Surrogate-model predictions

{"formula": "I41/amd Sn(110) on P63/mmc Ta2GaC(0001)", "xc": "ML-estimated r2SCAN+rVV10", "separation work [J m⁻²]": 3.2}
{"formula": "P6/mmm LaZn5(10-10) on Fm-3m TaN(100)", "xc": "ML-estimated r2SCAN+rVV10", "separation work [J m⁻²]": 1.7}
{"formula": "ScB₁₂(100) (Fm3̄m) on a Si(100) (Fd3̄m) substrate", "xc": "ML-estimated r2SCAN+rVV10", "remark": "this method failed a lab check: work of separation", "separation work [J m⁻²]": 2.6}
{"formula": "MoN(112̄0) (P6₃mc) on an Yb(111) (Fm3̄m) substrate", "xc": "ML-estimated r2SCAN+rVV10", "separation work [J m⁻²]": 2.7}
{"formula": "VTc(111) (Pm3̄m) on a Nb₃B₄(001) (Immm) substrate", "xc": "ML-estimated r2SCAN+rVV10", "separation work [J m⁻²]": 4.6}
{"formula": "P-4m2 InGaP2(100) [zincblende (110)] on P3121 BeF2(01-11)", "xc": "ML-estimated r2SCAN+rVV10", "separation work [J m⁻²]": 0.5}
{"formula": "YSe(100) (Fm3̄m) on a BaPd(010) (Cmcm) substrate", "xc": "ML-estimated r2SCAN+rVV10", "separation work [J m⁻²]": 0.6}
{"formula": "ThIr₅(101̄0) (P6/mmm) on a NbRh₃(100) (Pm3̄m) substrate", "xc": "ML-estimated r2SCAN+rVV10", "separation work [J m⁻²]": 5.1}